These calculated values have been blurred a little, so none is exact.

What does approximate r2SCAN give for the 3D migration barrier of diffusion of the Li_Zn-V_Zn complex in ZnTe (3- charge state) (remark: The guest and the vacancy have formal charges of one sign, so they may repel, and be kept together only by the definition)? about 0.94 eV.
Going by approximate HSE06, the 3D migration barrier for interstitial C (C_i) diffusion in ZnSe (neutral charge state, unpaired electrons: 2) (remark: If the spin changes on the way, to 0 unpaired electrons, the barrier in r2SCAN could be as low as 0.99 eV; If the spin changes on the way, to 0 unpaired electrons, the barrier in HSE06 could be as low as 0.88 eV; In r2SCAN, in the smaller cell, this record's own spin lies at only 0.86 eV at the highest saddle of the path with 0 unpaired electrons) should be about 1.4 eV.
We report the approximate r2SCAN E_mig along [0 1 0] for diffusion of the Ca_Al-V_Al complex in θ-Al2O3 (4- charge state) (remark: r2SCAN's barrier changed by +0.33 eV from the smaller supercell to the larger, so it may not be converged in the cell's size) as 3.1 eV.
For diffusion of the As_N-V_N complex in WC-type TaN, approximate r2SCAN gives the migration energy for two-dimensional diffusion in the (0 0 1) plane as 5.2 eV.
In the case of interstitial He (He_i) diffusion in zinc-blende ZnS (neutral charge state), the 3D migration barrier from approximate HSE06 is about 0.84 eV.
Applied to interstitial N (N_i) diffusion in fluorite-type CaF2 (1+ charge state, unpaired electrons: 2), approximate r2SCAN gives the 3D migration barrier as about 0.81 eV.
